According to ML-HSE06+SOC, the Ga0.9375In0.0625Sb–Al0.25Ga0.75As0.1875Sb0.8125 heterointerface grown on Al0.25Ga0.75Sb(001) (remark: this method failed a lab check) has a conduction band offset ΔEc (positive if lower in In0.0625Ga0.9375Sb) of 0.1 eV.

According to ML-HSE06+SOC, the Ga0.625Al0.375As–Al0.625Ga0.375As0.5P0.5 heterointerface grown on GaP(110) (remark: this method failed a lab check) has a conduction band offset ΔEc (positive if lower in Al0.375Ga0.625As) of -0.1 eV.

According to ML-HSE06+SOC, the Ge0.375Si0.625–In0.125Al0.875As0.6875Sb0.3125 heterointerface grown on InP(001) (remark: this method failed a lab check) has a conduction band offset ΔEc (positive if lower in Si0.625Ge0.375) of 0.8 eV.

According to ML-HSE06+SOC, the Zn0.5625Cd0.25Mg0.1875Te–In0.875Ga0.125As0.5P0.5 heterointerface grown on GaSb(001) (remark: this method failed a lab check) has a conduction band offset ΔEc (positive if lower in Zn0.5625Cd0.25Mg0.1875Te) of -1.2 eV.

According to ML-HSE06+SOC, the InP0.9375As0.0625–Al0.5625Ga0.4375As0.6875P0.3125 heterointerface grown on In0.375Al0.625As(001) (remark: this method failed a lab check) has a conduction band offset ΔEc (positive if lower in InAs0.0625P0.9375) of 0.3 eV.

At the ML-HSE06+SOC level, the Ga0.625In0.375As–Al0.25Ga0.75As0.625Sb0.375 heterointerface grown on InP(001) (remark: this method failed a lab check) shows a conduction band offset ΔEc (positive if lower in In0.375Ga0.625As) of 0.6 eV.

At the ML-HSE06+SOC level, the MgS–AlP0.6875As0.3125 heterointerface grown on GaP0.5Sb0.5(001) (remark: this method failed a lab check) shows a conduction band offset ΔEc (positive if lower in MgS) of -0.6 eV.

According to ML-HSE06+SOC, GaSb/Ge on In0.375Al0.625As(001) (remark: this method failed a lab check) has a conduction band offset ΔEc (positive if lower in GaSb) of -0.5 eV.

According to ML-HSE06+SOC, the Ga0.75In0.25As–GaP0.125As0.875 heterointerface grown on InAs(001) (remark: this method failed a lab check) has a conduction band offset ΔEc (positive if lower in In0.25Ga0.75As) of 0.2 eV.

According to ML-HSE06+SOC, the Ga0.4375In0.5625As–AlAs heterointerface grown on AlP0.6875Sb0.3125(001) (remark: this method failed a lab check) has a conduction band offset ΔEc (positive if lower in In0.5625Ga0.4375As) of 0.5 eV.

According to ML-HSE06+SOC, the Ge–Ga0.75Al0.25As heterointerface grown on InP(110) (remark: this method failed a lab check) has a conduction band offset ΔEc (positive if lower in Ge) of 0.3 eV.

According to ML-HSE06+SOC, the Mg0.625Zn0.375Se–Mg0.875Cd0.125Se heterointerface grown on InP(001) (remark: this method failed a lab check) has a conduction band offset ΔEc (positive if lower in Zn0.375Mg0.625Se) of 0.0 eV.

At the ML-HSE06+SOC level, the Ga0.6875In0.3125Sb–Ga0.9375Al0.0625Sb heterointerface grown on AlSb(001) (remark: this method failed a lab check) shows a conduction band offset ΔEc (positive if lower in In0.3125Ga0.6875Sb) of 0.1 eV.

At the ML-HSE06+SOC level, the Ga0.1875Al0.8125P–AlP0.4375As0.5625 heterointerface grown on Al0.1875Ga0.8125P(001) (remark: this method failed a lab check) shows a conduction band offset ΔEc (positive if lower in Al0.8125Ga0.1875P) of -0.1 eV.

According to ML-HSE06+SOC, the Ge0.125Si0.875–Si0.9375Ge0.03125Sn0.03125 heterointerface grown on Si(001) (remark: this method failed a lab check) has a conduction band offset ΔEc (positive if lower in Si0.875Ge0.125) of 0.0 eV.

At the ML-HSE06+SOC level, the AlAs–Ge0.1875Si0.8125 heterointerface grown on GaAs(001) (remark: this method failed a lab check) shows a conduction band offset ΔEc (positive if lower in AlAs) of -0.5 eV.

At the ML-HSE06+SOC level, the In0.3125Ga0.6875As0.6875P0.3125–In0.75Al0.125Ga0.125P heterointerface grown on GaAs(001) (remark: this method failed a lab check) shows a conduction band offset ΔEc (positive if lower in In0.3125Ga0.6875As0.6875P0.3125) of 0.2 eV.

At the ML-HSE06+SOC level, Ge/Si0.96875Ge0.03125 on Si0.5Ge0.5(001) (remark: this method failed a lab check) shows a conduction band offset ΔEc (positive if lower in Ge) of -0.7 eV.

According to ML-HSE06+SOC, the Ga0.0625Al0.9375Sb–In0.1875Al0.1875Ga0.625As0.4375P0.5625 heterointerface grown on In0.375Ga0.625As(001) (remark: this method failed a lab check) has a conduction band offset ΔEc (positive if lower in Al0.9375Ga0.0625Sb) of -0.1 eV.

According to ML-HSE06+SOC, the Ga0.5625In0.4375Sb–Al0.9375In0.0625As heterointerface grown on InAs0.0625P0.9375(001) (remark: this method failed a lab check) has a conduction band offset ΔEc (positive if lower in In0.4375Ga0.5625Sb) of 0.0 eV.

At the ML-HSE06+SOC level, the Zn0.3125Mg0.6875S0.875Se0.125–Si0.6875Ge0.1875Sn0.125 heterointerface grown on Ge(110) (remark: this method failed a lab check) shows a conduction band offset ΔEc (positive if lower in Zn0.3125Mg0.6875S0.875Se0.125) of -0.5 eV.

At the ML-HSE06+SOC level, AlAs/In0.125Ga0.875P on In0.375Al0.625As(001) (remark: this method failed a lab check) shows a conduction band offset ΔEc (positive if lower in AlAs) of -0.1 eV.

According to ML-HSE06+SOC, Si0.875Ge0.125/Si0.125Ge0.875 on GaAs(001) (remark: this method failed a lab check) has a conduction band offset ΔEc (positive if lower in Si0.875Ge0.125) of 0.6 eV.

According to ML-HSE06+SOC, the Si–In0.3125Ga0.6875As0.3125P0.6875 heterointerface grown on Si0.375Ge0.625(001) (remark: this method failed a lab check) has a conduction band offset ΔEc (positive if lower in Si) of 0.7 eV.